Task: estimate the ML-r2SCAN+rVV10 result for Ge39Sb18S43 glass (remark: a learned potential made the glass).
Answer: density ρ 4.16 g/cm^3

Q: What does ML-r2SCAN+rVV10 give for 57.5In2O3-37.8SnO2-4.7GeO2 glass (mol%) (remark: a learned potential made the glass)?
A: The density ρ is 6.76 g/cm^3.

Q: What does ML-r²SCAN give for non-crystalline Co72P14Fe9Ta5 (remark: a learned potential made the glass)?
A: The density ρ is 8.95 g/cm^3.

Q: What does ML-r2SCAN+rVV10 give for Al8Ga6Te86 glass (remark: a learned potential made the glass)?
A: The density ρ is 5.45 g/cm^3.

Q: What does ML-r2SCAN+rVV10 give for amorphous Nb23Si11S40Se26 (remark: a learned potential made the glass)?
A: The density ρ is 3.62 g/cm^3.

Q: What does ML-r2SCAN+rVV10 give for In19Te4Se77 glass (remark: a learned potential made the glass)?
A: The density ρ is 4.96 g/cm^3.

Task: estimate the ML-r2SCAN+rVV10 result for Hf0.56Al0.28Y0.16O1.251N0.353 glass (remark: a learned potential made the glass).
Answer: density ρ 7.50 g/cm^3

Task: estimate the ML-r2SCAN+rVV10 result for 44.6SiO2-20.5Al2O3-28.9CaO-6TiO2 glass (mol%) (remark: a learned potential made the glass).
Answer: density ρ 2.78 g/cm^3

Q: What does ML-r²SCAN give for Co47P53 glass (remark: a learned potential made the glass)?
A: The density ρ is 5.96 g/cm^3.

Task: estimate the ML-r2SCAN+rVV10 result for 68HfO2-24ZrO2-8TiO2 glass (mol%) (remark: a learned potential made the glass).
Answer: density ρ 8.14 g/cm^3

Q: What does ML-r2SCAN+rVV10 give for amorphous Nb76Si24 oxynitride with 5% N (remark: a learned potential made the glass)?
A: The density ρ is 3.80 g/cm^3.

Task: estimate the ML-r2SCAN+rVV10 result for amorphous Ge81Te19 oxide (remark: a learned potential made the glass).
Answer: density ρ 4.15 g/cm^3